Estimates for ideal, clean interfaces

At the ML-estimated r²SCAN+rVV10 level, Cmce Ga(111) on P63/mmc Hf(0001) shows a work of separation of 3.29 J/m².
According to ML-estimated r²SCAN+rVV10, cubic SnF₃(110) on rhombohedral KTbS₂(10-14) has a work of separation of 0.49 J/m².
According to ML-estimated r²SCAN+rVV10, tetragonal TiAl(001) on cubic Na(111) has a work of separation of 1.1 J/m².
According to ML-estimated r²SCAN+rVV10, cubic Li₃Sb(110) on orthorhombic Na₂PtO₂(001) has a work of separation of 1.14 J/m².
According to ML-estimated r²SCAN+rVV10, monoclinic Pt₃Si(10-1) on cubic Pd₃Sn(110) has a work of separation of 3.17 J/m².
According to ML-estimated r²SCAN+rVV10, cubic ZrB₁₂(111) on W(110) [Im-3m] has a work of separation of 6.42 J/m².
According to ML-estimated r²SCAN+rVV10, tetragonal CuInSe₂(110) on orthorhombic TlI(111) has a work of separation of 0.35 J/m².
At the ML-estimated r²SCAN+rVV10 level, rhombohedral NiS(02-21) on tetragonal Ti₅Se₄(110) shows a work of separation of 1.33 J/m².
According to ML-estimated r²SCAN+rVV10, orthorhombic ZnSb(100) on orthorhombic Sn₂S₃(101) has a work of separation of 0.21 J/m².
At the ML-estimated r²SCAN+rVV10 level, Pm-3m YZn(110) on I-42d CuInSe2(110) (remark: this method failed a lab check: work of separation) shows a work of separation of 1.92 J/m².
At the ML-estimated r²SCAN+rVV10 level, cubic GaP(100) on rhombohedral MoS₂(0001) shows a work of separation of 0.3 J/m².
At the ML-estimated r²SCAN+rVV10 level, R3m NiS(11-20) on I4/m Ti5Te4(110) shows a work of separation of 1.06 J/m².
At the ML-estimated r²SCAN+rVV10 level, tetragonal ThSiO₄(100) on monoclinic V₂O₅(001) shows a work of separation of 0.69 J/m².
At the ML-estimated r²SCAN+rVV10 level, trigonal CaCd₂P₂(0001) on tetragonal ZnP₂(001) shows a work of separation of 0.71 J/m².
At the ML-estimated r²SCAN+rVV10 level, P-3m1 Co2AlSi2(0001) on Pnma PdSi(111) shows a work of separation of 2.32 J/m².
According to ML-estimated r²SCAN+rVV10, cubic NdHg(110) on cubic Th₃Sb₄(110) (remark: this method failed a lab check: work of separation) has a work of separation of 1.57 J/m².